Estimates, from a fitted model

Table. ML-estimated band gap energy [electronvolts].
SnAs₀.₉Ge₀.₁S₃ is 1.9
InP0.78Sb0.22 is 0.9
TmV1.96Fe0.04BiO8 (I41/amd) is 2.5
Mg₀.₂₅Co₀.₇₅Cr₂O₄ is 2.8
BiGa₂CrSe₃ is 0.80
Ca2KReO6 is 2.6
In₀.₈₁Ga₀.₁₉N is 1.3
Ag2Zn0.94Cu0.06MnO4 is 1.5